Q: What does ML-r²SCAN give for Cd and Ba on each other's sites in BaCd11 (I4_1/amd) (charge: 0)?
A: The defect formation energy E_form of a closely spaced antisite pair is 2.25 eV.

Task: estimate the ML-r²SCAN result for Ta and Zr on each other's sites in Zr3Ta2C5 (R-3m) (charge: 0).
Answer: defect formation energy E_form of a closely spaced antisite pair -0.06 eV

Task: estimate the ML-r²SCAN result for Al and Si on each other's sites in BaAl2Si2 (P-3m1) (charge: 0).
Answer: defect formation energy E_form of a closely spaced antisite pair 1.61 eV

Q: What does ML-r²SCAN give for In and Si on each other's sites in In6Si5 (P2_1/m) (charge: 0)?
A: The defect formation energy E_form of a closely spaced antisite pair is 0.59 eV.

Task: estimate the ML-r²SCAN result for Al and Ni on each other's sites in ErNiAl (Pnma) (charge: 0).
Answer: defect formation energy E_form of a closely spaced antisite pair 1.22 eV

Task: estimate the ML-r2SCAN+rVV10 result for Sb and Se on each other's sites in Nd3SbSe3 (R3c) (charge: 0).
Answer: defect formation energy E_form of a closely spaced antisite pair 1.12 eV

Task: estimate the ML-r²SCAN result for La and Ni on each other's sites in La3NiPd (P2_1/m) (charge: 0).
Answer: defect formation energy E_form of a closely spaced antisite pair 2.37 eV

Q: What does ML-r²SCAN give for Ca and Sb on each other's sites in Ca4Sb2O (I4_1/amd) (charge: 0)?
A: The defect formation energy E_form of a closely spaced antisite pair is 7.88 eV.

Task: estimate the ML-r²SCAN result for Sn and Si on each other's sites in Ti4SnSi3 (P2_1/m) (charge: 0).
Answer: defect formation energy E_form of a closely spaced antisite pair 0.62 eV

Q: What does ML-r²SCAN give for Mg and Ag on each other's sites in Mg4Ag2O (I41/amd) (charge: 0)?
A: The defect formation energy E_form of a closely spaced antisite pair is 1.43 eV.

Task: estimate the ML-r²SCAN result for Zn and Al on each other's sites in Zn2AlAsO6 (C2/c) (charge: 0).
Answer: defect formation energy E_form of a closely spaced antisite pair 0.96 eV

Q: What does ML-r²SCAN give for Zr and B on each other's sites in ZrB8 (P-3m1) (charge: 0)?
A: The defect formation energy E_form of a closely spaced antisite pair is 6.59 eV.

Task: estimate the ML-r²SCAN result for Hf and Ni on each other's sites in Ni2HfSn (Fm-3m) (charge: 0).
Answer: defect formation energy E_form of a closely spaced antisite pair 2.67 eV

Task: estimate the ML-r²SCAN result for W and Zr on each other's sites in ZrW2Al4 (Cmcm) (charge: 0).
Answer: defect formation energy E_form of a closely spaced antisite pair 1.64 eV

Task: estimate the ML-r²SCAN result for In and Rh on each other's sites in LaRh2In (Pmma) (charge: 0).
Answer: defect formation energy E_form of a closely spaced antisite pair 1.23 eV

Task: estimate the ML-r²SCAN result for In and Mg on each other's sites in NaMg2InS4 (I-42m) (charge: 0).
Answer: defect formation energy E_form of a closely spaced antisite pair 0.41 eV

Task: estimate the ML-r²SCAN result for Be and Nb on each other's sites in Be4Nb2O9 (P-3c1) (charge: 0).
Answer: defect formation energy E_form of a closely spaced antisite pair 2.18 eV

Task: estimate the ML-r²SCAN result for Ga and Au on each other's sites in CaAu2Ga2 (P2_1/c) (charge: 0).
Answer: defect formation energy E_form of a closely spaced antisite pair 0.56 eV

Q: What does ML-r²SCAN give for Ti and Ag on each other's sites in Hf2TiAg (P4/mmm) (charge: 0)?
A: The defect formation energy E_form of a closely spaced antisite pair is 0.70 eV.

Task: estimate the ML-r²SCAN result for Cd and Sr on each other's sites in CdSr3O4 (R3m) (charge: 0).
Answer: defect formation energy E_form of a closely spaced antisite pair -0.05 eV

Task: estimate the ML-r²SCAN result for Mn and Mo on each other's sites in MoMn2B4 (Immm) (charge: 0).
Answer: defect formation energy E_form of a closely spaced antisite pair 0.88 eV

Q: What does ML-r²SCAN give for Pd and Sn on each other's sites in Sn3Pd5 (P4/mmm) (charge: 0)?
A: The defect formation energy E_form of a closely spaced antisite pair is 1.32 eV.

Task: estimate the ML-r2SCAN+U result for Ir and W on each other's sites in IrWO4 (Cmmm) (charge: 0).
Answer: defect formation energy E_form of a closely spaced antisite pair 0.87 eV

Q: What does ML-r²SCAN give for In and Ga on each other's sites in Ga3InAs4 (P-43m) (charge: 0)?
A: The defect formation energy E_form of a closely spaced antisite pair is -0.08 eV.